None of the values below was calculated or measured; each is a machine-learned estimate of what the named method would yield. Some random noise has been added.

Evaluating the E_b (neutral defects, > 0 is attractive) for the strontium–antimony complex (SrSi–SbGe) in zinc-blende SiGe (F-43m, compositionally ordered alloy) with ML-HSE06 hybrid DFT gives 1.6 eV.
For Pt on In's site next to Te on O's site in bixbyite In2O3 (Ia-3), the binding energy Eb for neutral defects (positive means attraction) expected from ML-HSE06 hybrid DFT is 0.34 eV.
The ML-HSE06 hybrid DFT value of the pairing energy (energy released on pairing) for neutral pair from neutral constituents for C on Si's site next to La on Si's site in zinc-blende SiGe (F-43m, an ordered alloy) is 1.03 eV.
We consider the Ga(Ge)–Mg(Ge) pair in zinc-blende Si0.5Ge0.5 (F-43m, ordered mixed crystal), for which the ML-HSE06 hybrid DFT binding energy (isolated defects minus complex) for neutral pair from neutral constituents is 0.17 eV.
[ML-HSE06 hybrid DFT] The cluster binding energy (isolated neutral vacancy and dopants minus the neutral cluster) for the BSe2V complex in Ge is 4.5 eV.
ML-r2SCAN meta-GGA predicts the relaxed adhesion energy (work per area to split the interface, minimized over which surface keeps the impurity) for the Tl(0001)/MoB2(01-12) junction incorporating S at 13.1 atoms per nm² (remark: not checked against measurements) to be 0.6 J/m².
ML-HSE06 hybrid DFT predicts the Eb for neutral defects (> 0 is attractive) for Ru on Ge's site next to interstitial H in diamond-cubic Ge (Fd-3m) to be 1.7 eV.
For the segregation energy (dopant energy at the best interface site minus that inside the semiconductor) for B occupying one Si site placed at the ErS-on-Si(111) interface (remark: an idealized interface), the ML-r2SCAN meta-GGA value is 0.2 eV.
In the case of a layer of Mo(110) on a substrate of NbC(001) with 12.0 C atoms per square nanometre sandwiched between them (remark: this method has passed no lab check, and failed one on pairs that react), the relaxed film-substrate work of separation from ML-r2SCAN+rVV10 is 2.1 J/m².
